| crystal | symmetry | functional | mean electron effective mass [m_e] |
|---|---|---|---|
| Ca4Te2SeS | P2/m | ML-r2SCAN+rVV10 | 0.41 |